Surrogate-model predictions

P41212 Ti5Si4 (101) with a C2/m NbAs2 (20-1) overlayer by ML-r2SCAN+rVV10 -> ideal work of separation (W_sep) 2.78 J m-2
Ir (001) on a Ti-terminated Ti2GaC (0001) substrate by ML-r2SCAN+rVV10 (remark: this method has passed no lab check, and failed one on pairs that react) -> separation work 6.91 J m-2
P63/mmc Ta3AlC2 (0001) with a Cmce CoGe2 (110) overlayer by ML-r2SCAN+rVV10 -> ideal work of separation (W_sep) 4.54 J m-2
R-3c Ga2O3 (01-12) with a F-43m LiZnN (110) overlayer by ML-r2SCAN+rVV10 -> ideal work of separation (W_sep) 2.09 J m-2
Sb (0001) on a graphite-type C (0001) substrate by ML-r2SCAN+rVV10 (remark: this method failed its lab check) -> separation work 0.25 J m-2
P63/mmc Ti(0001) on P-3m1 CaZn2P2(0001) by ML-r2SCAN+rVV10 (remark: this method failed a lab check: work of separation) -> ideal work of separation (W_sep) 2.74 J m-2
Fm-3m TiN (100) with a P63/mmc Os (10-10) overlayer by ML-r2SCAN+rVV10 -> ideal work of separation (W_sep) 3.13 J m-2
Pm-3m HoMg (110) with a Fm-3m InTe (110) overlayer by ML-r2SCAN+rVV10 -> ideal work of separation (W_sep) 1.86 J m-2
Pm-3m YbHg(111) on P63/mcm Sc5Si3(0001) by ML-r2SCAN+rVV10 -> ideal work of separation (W_sep) 2.1 J m-2
Pm-3m CuAu3 (111) with a Pm-3m PrCd (111) overlayer by ML-r2SCAN+rVV10 -> ideal work of separation (W_sep) 2.59 J m-2
I-42d AgInSe2 (103) with a Pnma TiB (001) overlayer by ML-r2SCAN+rVV10 (remark: this method failed a lab check: work of separation) -> ideal work of separation (W_sep) 2.48 J m-2
I4/mmm Ba4Sb2O (101) with a Pm-3m ScRh3 (111) overlayer by ML-r2SCAN+rVV10 (remark: this method failed a lab check: work of separation) -> ideal work of separation (W_sep) 1.6 J m-2
I41/amd Sn (110) with a R32 Ni3S2 (01-12) overlayer by ML-r2SCAN+rVV10 -> ideal work of separation (W_sep) 2.07 J m-2
Pmmn Cu3Sn (001) with a P6/mmm BaAg5 (11-21) overlayer by ML-r2SCAN+rVV10 -> ideal work of separation (W_sep) 1.62 J m-2
F-43m GaN (110) with a R3m NiS (11-20) overlayer by ML-r2SCAN+rVV10 (remark: this method failed a lab check: work of separation) -> ideal work of separation (W_sep) 1.04 J m-2
Pm-3m TbZn (110) with a C2/c Ta6S (10-1) overlayer by ML-r2SCAN+rVV10 -> ideal work of separation (W_sep) 2.96 J m-2
R-3 Y6WO12 (01-12) with a Cmce KO (110) overlayer by ML-r2SCAN+rVV10 -> ideal work of separation (W_sep) 1.26 J m-2
P6/mmm YGa2 (10-11) with a Fd-3m YPt2 (110) overlayer by ML-r2SCAN+rVV10 -> ideal work of separation (W_sep) 2.86 J m-2
Rh(001) on HfN(110) (rock salt structure) by ML-r2SCAN+rVV10 (remark: this method has passed no lab check, and failed one on pairs that react) -> separation work 5.04 J m-2
Sr (001) on a Ti-terminated Ti2AlC (0001) substrate by ML-r2SCAN+rVV10 (remark: this method has passed no lab check, and failed one on pairs that react) -> separation work 1.69 J m-2
Pbcn Rh2O3 (100) with a F-43m ZnS (100) overlayer by ML-r2SCAN+rVV10 -> ideal work of separation (W_sep) 1.93 J m-2
P4/nmm SrHBr (001) with a Fm-3m NiO (100) overlayer by ML-r2SCAN+rVV10 -> ideal work of separation (W_sep) 0.44 J m-2
P63/mmc Ti2AlN (0001) with an I4/mcm Hf2Si (101) overlayer by ML-r2SCAN+rVV10 -> ideal work of separation (W_sep) 3.95 J m-2
Pnma LaAsTe (001) with a Pm-3m ZrRu (111) overlayer by ML-r2SCAN+rVV10 (remark: this method failed a lab check: work of separation) -> ideal work of separation (W_sep) 2.23 J m-2
P6/mmm TiB2 (10-11) with a Pm-3m CoGa (110) overlayer by ML-r2SCAN+rVV10 -> ideal work of separation (W_sep) 3.38 J m-2
P63/mcm Hf5Si3 (10-10) with a Pm-3m NiAl (110) overlayer by ML-r2SCAN+rVV10 -> ideal work of separation (W_sep) 3.75 J m-2
Fm-3m Na2O(111) on P-3m1 SrMg2As2(0001) by ML-r2SCAN+rVV10 -> ideal work of separation (W_sep) 0.75 J m-2
P21/c La2Si2O7 (011) with a Pm-3m MgPd (110) overlayer by ML-r2SCAN+rVV10 (remark: this method failed a lab check: work of separation) -> ideal work of separation (W_sep) 1.03 J m-2
P-3m1 BaMg2Sb2 (0001) with a R-3m Ba3P2O8 (0001) overlayer by ML-r2SCAN+rVV10 -> ideal work of separation (W_sep) 0.53 J m-2
F-43m CdTe (110) with an Im-3m Ta (110) overlayer by ML-r2SCAN+rVV10 (remark: this method failed a lab check: work of separation) -> ideal work of separation (W_sep) 1.89 J m-2
Cmcm ScGe (001) with a Pm-3m TmTl (100) overlayer by ML-r2SCAN+rVV10 -> ideal work of separation (W_sep) 2.28 J m-2
I4/mmm Na2HgO2 (001) with a P4/nmm LaOCl (001) overlayer by ML-r2SCAN+rVV10 -> ideal work of separation (W_sep) 0.21 J m-2